Estimated by a model fitted to DFT

crystal; functional; remark; work of separation [J/m²]
Fm3̄m platinum(100)/R3̄m CaGa₂As₂(112̄0) junction; ML-estimated r2SCAN+rVV10; this method failed a lab check: work of separation; 3.39
P4/nmm TaMoN(001)/P4₂/mnm iridium oxide (110) junction; ML-estimated r2SCAN+rVV10; -; 3.43
P6₃/mmc Al₅C₃N(0001)/I4̄2d silver gallium telluride (103) junction; ML-estimated r2SCAN+rVV10; -; 0.48
copper(001) on top of Mo-ended trimolybdenum silicide (110); ML-estimated r2SCAN+rVV10; this method has passed no lab check, and failed one on pairs that react; 3.93